# Estimates from a network trained on simulations for materials that may not exist (not calculations)

intermetallic Ca3ZrZn4Au8 [Cmmm]; ML-r²SCAN; formation energy per atom: -0.57 eV/atom
potassium barium tantalum oxide KBa2Ta3O10 [P4/mmm], (001)-oriented surface; ML-r²SCAN; surface energy: 0.35 J/m²